Estimates from a network trained on simulations for possibly hypothetical materials (not simulated directly):

Calculations on C5H3NO3S [Pna21] with ML-DFT-r2SCAN yield a bulk modulus of 12 GPa.

Calculations on a LaIr5/O-terminated diamond (110) stack with ML-r2SCAN with HSE06 band edges (remark: this method failed a lab check) yield an electron barrier of 3.5 eV.

Calculations on the (001) surface of ScSi3N5 [P212121] (from the bulk band edges) with ML-DFT-HSE06 yield an ionization energy of 6.5 eV.

Calculations on I4/mmm Rb2CaH4(001) on R-3m Bi2Te3(0001) with ML-r2SCAN+rVV10 (remark: this method failed a lab check) yield a work of separation of 0.2 J/m².

With ML-DFT-r2SCAN, we obtain for Al5B6CoO18 [P321] a bulk modulus of 237 GPa.

Calculations on the La vacancy in lanthanum palladium antimonide (LaPdSb) [F-43m] (optimal growth conditions for forming the defect) with ML-r2SCAN with HSE06 band edges (remark: further charges may be stable) yield a formation energy with Fermi level in mid gap of 1.3 eV.

With ML-r2SCAN+U and HSE06, we obtain for BaCo2O8P2 [P21/c] an electronic permittivity of 2.7.

With ML-DFT-r2SCAN, we obtain for thorium nickel germanide (ThNi10Ge2) [Immm] a bulk modulus of 187 GPa.

With ML-DFT-r2SCAN, we obtain for a W3Ga/Al2O3 gate stack (remark: a learned potential made the glass) a unrelaxed work of separation of 1.2 J/m².

With ML-DFT-r2SCAN, we obtain for Te/Be site exchange in copper beryllium telluride (Cu2Be3Te4) [P-4m2] (charge: 0) an energy to exchange two nearby atoms of 4.4 eV.

With ML-DFT-r2SCAN, we obtain for a largely disordered BeHf/ZrO2 gate stack (remark: a learned potential made the glass) a unrelaxed work of separation of 4.6 J/m².

Calculations on Ni5Ag3 intermetallic [Cmmm] with ML-DFT-r2SCAN yield a bulk modulus of 152 GPa.

With ML-r2SCAN+rVV10, we obtain for strontium aluminum phosphide (Sr3Al2P4) [C2/c] a shear modulus of 34 GPa.

Calculations on Li5Mn8O22RhSn [P-31c] with ML-r2SCAN+U (remark: without LO-TO splitting) yield a highest zone-center phonon frequency of 699 cm-1.

Calculations on the (001) surface of TiNb5C4 [C2/m] with ML-DFT-r2SCAN yield a work function of 3.2 eV.

Calculations on ordered W0.5Mo0.5SSe [P-6m2] with ML-DFT-r2SCAN yield an electronic permittivity by r2SCAN of 12.